According to ML-r2SCAN, a neutral Cu monovacancy (V_Cu) in CuY2O4 [No. 62] (Cu-rich) has a ΔE_f of 2.25 eV.
According to an ML model of the study of a defect (r2SCAN+rVV10, against HSE06's band edges, with one trapped carrier's self-interaction removed), a Li-on-Be substitution (Li_Be) in Be3Se2S [No. 9] (remark: further charges may be stable) has a defect formation energy at mid-gap under the most favorable growth conditions of 0.15 eV.
At the ML-HSE06 level, the (20-1) surface of Rb6IBr2Cl3 [C2/m] (from the bulk band edges) shows an IP of 6.25 eV.
At the ML-HSE06 level, K2NaTi2AgF12 [P63] shows a predicted bandgap energy of 4.79 eV.
At the ML-r2SCAN with HSE06 band edges level, a C-on-O substitution (C_O) in BaSn2O3 [No. 52] (in the growth that favours it most) (remark: further charges may be stable) shows a defect formation energy E^f for a mid-gap Fermi level of 4.06 eV.
According to an ML model of a dielectric-dependent hybrid + spin-orbit coupling, the interface of Ag0.5K0.5NbO3 with SrSnO3, coherently strained to (001)-oriented SrZrO3 (remark: this method failed a lab check) has a band offset VBM(K0.5Ag0.5NbO3) − VBM(SrSnO3) of 0.97 eV.
At the ML-r2SCAN+rVV10 level, a CaMg2Bi2(10-11) [P-3m1]/BaZnO2(0001) [P3121] junction (remark: this method failed a lab check) shows a W_sep of 1.50 J/m².
At the ML-r2SCAN, from the Fermi surface level, BaRhIrCu [No. 160] shows a direction-averaged plasma frequency of 3.51 eV.
At the ML-r2SCAN level, a neutral Cu monovacancy (V_Cu) in Ag2CuAsSe4 [No. 121] (Cu-rich) shows a ΔE_f of 0.42 eV.
At the ML-r2SCAN level, glassy N54B38Ta8 (remark: a learned potential made the glass) shows a mass per unit volume of 4.61 g/cm3.
According to ML-r2SCAN, La2OCl4 [P31] has a predicted bandgap energy of 4.88 eV.
At the ML model of a learned potential level, amorphous Ge22Ga12Te66 shows a density (d) of 5.28 g/cm3.
At the ML-r2SCAN+rVV10 with HSE06 band edges level, monolayer PtTe2 on TaSe2 (remark: this method failed a lab check) shows an n-SBH of 0.98 eV.
According to ML-r2SCAN+rVV10 with HSE06 band edges, Cu6Sn5(110) [C2/c]/Ca2PI(0001) [R-3m] (remark: this method failed a lab check) has an n-SBH of 1.04 eV.
According to ML-HSE06 + spin-orbit coupling, the interface of Al0.375In0.625P with Ga0.9375In0.0625As, coherently strained to (001)-oriented GaAs0.5Sb0.5 (remark: this method failed a lab check) has a band offset VBM(In0.625Al0.375P) − VBM(In0.0625Ga0.9375As) of -0.66 eV.
At the ML-HSE06 level, Sr3Eu2MoO9 [No. 12] shows a predicted bandgap energy of 2.75 eV.